Estimated by a model fitted to DFT

At the ML-predicted DFT-HSE06 level, F on O's site next to interstitial Cu in monoclinic HfO2 (space group P21/c) (remark: shallow levels aren't counted) shows a (+3/+2) CTL above the VBM of 2.07 eV. At the estimated DFT-HSE06 level, the complex formed by a Zr substitutional on Al and interstitial Cl (Zr(Al)–Clᵢ) in AlN (remark: shallow levels aren't counted) shows a (−1/−2) CTL above the VBM of 5.49 eV.